Formula  Functional  Remark  Density [g/cm³]
glassy In3Se4Te93  ML-r2SCAN+rVV10  a learned potential made the glass  5.74
glassy Ga0.53Zr0.47OxNy (N/(N+O) = 0.39)  ML-r2SCAN+rVV10  a learned potential made the glass  5.41
glassy As21Sb34Si13Te32  ML-r2SCAN+rVV10  a learned potential made the glass  5.34
glassy W0.58Zr0.3La0.06Ti0.06O2.55  ML-r2SCAN+rVV10  a learned potential made the glass  5.53
amorphous Al67Si30W3  ML-r²SCAN  a learned potential made the glass  3.64
amorphous Si62B33Nb5 oxynitride with 62% N  ML-r2SCAN+rVV10  a learned potential made the glass  2.77
glassy Al0.44Si0.3Hf0.26OxNy (N/(N+O) = 0.2)  ML-r2SCAN+rVV10  a learned potential made the glass  4.92
glassy Sn0.6Ga0.26Zn0.14O1.73  ML-r2SCAN+rVV10  a learned potential made the glass  6.23
melt-quenched amorphous B9Co29Fe62  ML-r²SCAN  a learned potential made the glass  7.84
glassy Ga9Sb39Se52  ML-r2SCAN+rVV10  a learned potential made the glass  5.25
glassy Zr0.72Hf0.18P0.05Si0.05OxNy (N/(N+O) = 0.11)  ML-r2SCAN+rVV10  a learned potential made the glass  5.97
amorphous Co63B18Fe10Zr9  ML-r²SCAN  a learned potential made the glass  8.02
glassy In0.63Zn0.2Sn0.09Ga0.08O1.445  ML-r2SCAN+rVV10  a learned potential made the glass  6.56
glassy In32Se68  ML-r2SCAN+rVV10  a learned potential made the glass  5.32
glassy Si0.81Zr0.19OxNy (N/(N+O) = 0.22)  ML-r2SCAN+rVV10  a learned potential made the glass  2.99
glassy Ti0.79Y0.21O1.895  ML-r2SCAN+rVV10  a learned potential made the glass  4.26